{"formula": "AlAs4SiZn2", "sg": "I-42m", "xc": "ML-r2SCAN", "elastic constant C12 [GPa]": 57}
{"formula": "HoRh (111)/V (110) junction", "xc": "ML-r2SCAN+rVV10", "shortest nearest-neighbour distance across the interface [Å]": 2.45}
{"formula": "Co3PdSb3S5", "sg": "R3", "xc": "ML-r2SCAN", "estimated fundamental gap including spin–orbit effects [eV]": 0.07}
{"formula": "Cu3O6W", "sg": "R-3", "case": "at T = 300 K", "xc": "ML-r2SCAN+U", "CV/V [MJ/(m³ K)]": 2.88}
{"formula": "Br6CaLaRb", "sg": "P-31c", "xc": "ML-r2SCAN+rVV10 shifted to the HSE06 gap", "ideal solar cell efficiency for a 0.5 μm thick absorber with direct absorption only [%]": 0.0}
{"formula": "Ba3O9Sn2Ti", "sg": "P-3m1", "case": "at T = 300 K", "xc": "ML-r2SCAN+U", "κL [W m⁻¹ K⁻¹]": 7.1}
{"formula": "Ge2O7Tb2", "sg": "Fd-3m", "case": "at T = 300 K", "xc": "ML-r2SCAN", "frequency at 50% cumulative lattice thermal conductivity [cm^-1]": 60.4}
{"formula": "IrLa3Pt2Sn3", "sg": "P-62m", "xc": "ML-r2SCAN", "interband contribution to ε2 at 3 eV": 15.8}
{"formula": "ordered ZnSn0.5Ge0.5AsP", "sg": "C2/m", "xc": "ML-HSE06", "estimated minimum vertical gap between the valence and conduction bands [eV]": 0.98}
{"formula": "AlMg2NaTe4", "sg": "Cc", "xc": "ML-HSE06+D3", "estimated fundamental gap including spin–orbit effects [eV]": 2.81}
{"formula": "Al2Cr6Mg4O21", "sg": "I-42m", "xc": "ML-r2SCAN+U shifted to the HSE06 gap", "estimated E_onset − Eg [eV]": 0.087}
{"formula": "CrInO6Sb", "sg": "P42nm", "xc": "ML-r2SCAN+U", "me*[001] [mₑ]": 14.5}
{"formula": "Be13Yb", "sg": "Fm-3c", "xc": "ML-r2SCAN", "inverse volume compressibility [GPa]": 109}
{"formula": "Zn2Ga3", "sg": "I4/mmm", "xc": "ML-r2SCAN", "interband ε2 averaged over 800–2500 nm": 64.1}
{"formula": "O4RaSr3", "sg": "Cmmm", "xc": "ML-r2SCAN+rVV10", "inverse volume compressibility [GPa]": 85}
{"formula": "BiCCaCo2", "sg": "P4mm", "xc": "ML-r2SCAN", "maximum plasma frequency [eV]": 3.31}